Machine-learning estimates for real and hypothetical materials:

Ta(110) on ZnWO4(010) (wolframite structure) | ML-r2SCAN+rVV10 with HSE06 band edges | Schottky barrier Φn: 0.4 eV
Co (0001)/anatase-type TiO2 (101) | ML-r2SCAN+rVV10 with HSE06 band edges | Schottky barrier Φn: 0.2 eV
Co (0001)/WO3 (−101) | ML-r2SCAN+rVV10 with HSE06 band edges | Schottky barrier Φn: 0.0 eV
Ni (111)/LaPO4 (001) | ML-r2SCAN+rVV10 with HSE06 band edges | Schottky barrier Φn: 3.3 eV
Cr (110)/YVO4 (110) | ML-r2SCAN+rVV10 with HSE06 band edges | Schottky barrier Φn: 0.4 eV
CuAu (101)/La2SiO5 (100) | ML-r2SCAN+rVV10 with HSE06 band edges | Schottky barrier Φn: 3.2 eV
Ta(110) on In2O3(01−12) (corundum structure) | ML-r2SCAN+rVV10 with HSE06 band edges | Schottky barrier Φn: -0.7 eV
V (110)/Na2O (111) | ML-r2SCAN+rVV10 with HSE06 band edges | Schottky barrier Φn: 2.3 eV